amorphous Hf69Al24Ti7 oxide by ML-r²SCAN+rVV10 (remark: a learned potential made the glass) => E 151 GPa
amorphous Ti–Bi–Nb–O (15.1 at.% Ti, 12.7 at.% Bi, 6.5 at.% Nb and 65.6 at.% O) by ML-r²SCAN+rVV10 (remark: a learned potential made the glass) => E 80 GPa